Approximate values from a learned model (not simulated directly).

formula	space group	case	functional	remark	result
CuGeAsS	R3m, no. 160	Al_Ge	ML-HSE06 hybrid DFT	further charges may be stable	ε(0/-) − Ev 0.05 eV
glassy SiLaOx (Si:La = 59:41)	-	-	ML-r2SCAN meta-GGA	a learned potential made the glass	energy of formation per atom -3.28 eV per atom
SrCoF6	R-3m	(10-10) surface, from the bulk band edges	ML-HSE06 hybrid DFT	-	IP 10.66 eV
amorphous Ge24Se66Te10	-	-	an ML model of a learned potential	-	density 4.12 g/cm3